Surrogate-model predictions

| Crystal | Space group | Case | Theory | Result |
|---|---|---|---|---|
| hafnon, HfSiO4 | - | one I atom in place of a host O atom in the first coordination shell of Cu on the Hf sublattice | ML-HSE06 | association energy for Cu_Hf(-3) + I_O(0) → Cu_Hf–I_O(-3) 1.74 eV |
| quartz-type GeO2 | - | Fe_Ge-Sc_Ge complex | ML-estimated HSE06 | reaction energy gain for Fe_Ge(0) + Sc_Ge(-1) → Fe_Ge–Sc_Ge(-1) 0.41 eV |
| C | Fd-3m | Sn on C's site next to interstitial F | ML-HSE06 | fixed-charge binding energy for Sn_C(0) + F_i(-1) → Sn_C–F_i(-1) 0.04 eV |
| wurtzite GaN | - | single O interstitial immediately neighbouring B occupying one Ga site | estimated HSE06 | binding energy of the complex formed via B_Ga(0) + O_i(-2) → B_Ga–O_i(-2) 0.35 eV |
| wurtzite ZnO | P63mc | Ga on the Zn site paired with Sn on the Zn site | estimated HSE06 | binding energy (positive if they attract) (between neutral defects) -0.05 eV |
| 3C-SiC | F-43m | Sn_C-Cl_i complex | ML-estimated HSE06 | binding energy (positive if they attract) (Sn_C(+2) + Cl_i(+1) → Sn_C–Cl_i(+3)) -0.18 eV |
| zinc-blende BN | - | Fe_B-O_i pair | estimated HSE06 | binding energy (positive if they attract) (between neutral defects) 0.83 eV |
| monoclinic ZrO2 | P21/c | complex of C at a site normally held by Zr and the F_O substitutional defect at nearest-neighbour separation | ML-HSE06 | binding energy of the complex formed via C_Zr(-2) + F_O(+1) → C_Zr–F_O(-1) 0.96 eV |
| cuprite Cu2O | - | Ge_Cu-Sr_Cu pair | ML-HSE06 | energy released by the reaction Ge_Cu(0) + Sr_Cu(+1) → Ge_Cu–Sr_Cu(+1) 0.26 eV |
| sapphire (Al2O3) | - | 1NN complex of Sc on the Al sublattice with C substituting for Al | ML-predicted HSE06 | neutral binding energy 0.61 eV |
| wurtzite BeO | - | magnesium replacing a beryllium atom next to tantalum on the beryllium site | ML-estimated HSE06 | energy gain upon Mg_Be(0) + Ta_Be(+1) → Mg_Be–Ta_Be(+1) 0.29 eV |
| zinc-blende GaAs | F-43m | Y on the Ga sublattice and La at a site normally held by Ga side by side | ML-estimated HSE06 | binding energy (positive if they attract) (between neutral defects) -0.06 eV |